Surrogate-model predictions

When interstitial F next to In substituting for Ge in SiGe, ordered as zinc blende (the real alloy is random) is calculated with estimated HSE06, the binding energy of the -2 complex is -0.23 eV.